Estimates from a network trained on simulations for materials that may not exist (not simulated directly).

crystal	space group	system	method	remark	result
LaO(NO3)	Amm2	(100) surface, from the bulk band edges	ML-hybrid DFT (HSE06)	-	ionization potential (IP) 8.32 eV
Y7Zn9TeAu2	P63/mmc	-	ML-DFT (r2SCAN)	-	formation energy from the elements -0.63 eV/atom
Zn₃Pa₂NpF₁₈	P2₁/c	F vacancy defect	ML-hybrid DFT (HSE06)	further charges may be stable	(+/0) defect level above the top of the valence band 1.66 eV
CoBa₂N₃	P1̄	-	ML-DFT (r2SCAN)	-	effective mass of holes 3.3 m_e
interface between K(110) and orthorhombic perovskite-type SrHfO₃(001)	-	-	ML-r2SCAN+rVV10 with HSE06 band edges	-	electron injection barrier 1.01 eV
RuGa/GaN(101̄0)	-	-	ML-r2SCAN with HSE06 band edges	this method failed a lab check	electron injection barrier 1.25 eV
Pt₄ZrScAs₂	P6̄m2	-	ML-DFT (r2SCAN)	-	bulk elastic modulus 173 GPa
Zr	P6₃/mmc	single aluminum impurity atom	ML-DFT (r2SCAN)	-	solution energy relative to the elemental solute -0.83 eV
NaF(100) [Fm3̄m]/Ga₂O₃(100) [C2/m] heterointerface	-	-	ML-r2SCAN+rVV10 with HSE06 band edges	-	VBO (NaF relative to Ga₂O₃) -1.95 eV
ordered AgAlTe₀.₅S₁.₅	C2	Si substituting for Al	ML-DD-RSH-CAM	further charges may be stable	(+/0) defect level above the top of the valence band 2.71 eV
TaGaO₄	Pnc2	Mn substituting for Ga	an ML model of the study of a defect (r2SCAN, against HSE06's band edges)	further charges may be stable	defect formation enthalpy at mid-gap EF under the growth conditions most favourable to the defect 0.14 eV
Na₄SiO₄	P4₂/n	O self-interstitial	ML-hybrid DFT (HSE06)	further charges may be stable	(+/0) defect level above the top of the valence band 0.68 eV